Output of a DFT surrogate for known or invented materials:

- orthorhombic Ru2PdSn3 (Cmmm): ML-r²SCAN plasma frequency 4.45 eV
- hexagonal ZrNiSn (P-62m): ML-r²SCAN plasma frequency 1.68 eV
- orthorhombic Al3CoSi3Ru2 (Pmmm): ML-r²SCAN plasma frequency 4.21 eV
- Y2Pt9Al (Cmmm): ML-r²SCAN plasma frequency 3.99 eV
- Sm2Hf6Nb3Si5Ir6 (Pmn21): ML-r²SCAN plasma frequency 2.14 eV
- Sc7In3N2 (Cmmm): ML-r²SCAN plasma frequency 2.14 eV
- Ta3NbMo8 (Immm): ML-r²SCAN plasma frequency 6.67 eV
- tetragonal NiZn3 (I4/mmm): ML-r²SCAN plasma frequency 6.84 eV
- hexagonal TbAuAl (P-62m): ML-r²SCAN plasma frequency 3.56 eV
- BaAuZnGe2 (I-4m2): ML-r²SCAN plasma frequency 4.60 eV
- monoclinic Sc2VMn3 (C2): ML-r²SCAN plasma frequency 1.87 eV
- trigonal Y3Ru4Sn2 (P-3m1): ML-r²SCAN plasma frequency 2.48 eV